# Neural-network predictions for real and hypothetical materials (not first-principles results)

Within ML-r²SCAN+rVV10, the orthorhombic Sr2PdO3(001)/GaSe(0001) [P63/mmc] interface (remark: this method failed a lab check) is found to have an ideal work of separation of 0.39 J/m^2.
Within ML-r²SCAN+rVV10, the orthorhombic GdAlO3(001)/tetragonal SrO2(001) interface (remark: this method failed a lab check) is found to have an ideal work of separation of 0.88 J/m^2.
the tetragonal AgAlS2(103)/hexagonal Ta2GaC(0001) interface was studied in ML-r²SCAN+rVV10 (remark: this method failed a lab check), where its ideal work of separation equals 2.98 J/m^2.
Within ML-r²SCAN+rVV10, the hexagonal PrBr3(10-10)/cubic CaTe(100) interface (remark: this method failed a lab check) is found to have an ideal work of separation of 0.23 J/m^2.
Within ML-r²SCAN+rVV10, the cubic CaO(100)/cuprite Cu2O(110) interface (remark: this method failed a lab check) is found to have an ideal work of separation of 1.33 J/m^2.
Within ML-r²SCAN+rVV10, the trigonal Rb2PtC2(11-20)/cubic Rb2SnCl6(111) interface, coincidence cell 2 (remark: this method failed a lab check) is found to have an ideal work of separation of 0.53 J/m^2.
the cubic ScF3(110)/hexagonal Ru(0001) interface was studied in ML-r²SCAN+rVV10 (remark: this method failed a lab check), where its ideal work of separation equals 1.04 J/m^2.
the hexagonal Hf3Al3C5(0001)/CsCl-type LiTl(110) interface was studied in ML-r²SCAN+rVV10 (remark: this method failed a lab check), where its ideal work of separation equals 1.80 J/m^2.
P63/mmc BN(0001) on C2/c Y2SiO5(10-1) was studied in ML-r²SCAN+rVV10 (remark: this method failed a lab check), where its ideal work of separation equals 0.43 J/m^2.
Within ML-r²SCAN+rVV10, the orthorhombic Nb2C(201)/marcasite-type CuSe2(101) interface, coincidence cell 2 (remark: this method failed a lab check) is found to have an ideal work of separation of 3.37 J/m^2.
Within ML-r²SCAN+rVV10, the orthorhombic HfSi2(010)/cuprite Cu2O(110) interface (remark: this method failed a lab check) is found to have an ideal work of separation of 3.07 J/m^2.
the cubic ZnS(100)/cubic CoAl2O4(100) interface was studied in ML-r²SCAN+rVV10 (remark: this method failed a lab check), where its ideal work of separation equals 2.52 J/m^2.